Task: estimate the ML-r2SCAN meta-GGA result for cubic Mo3Zn2N (P4132) (remark: without LO-TO splitting).
Answer: highest zone-center phonon 583 cm-1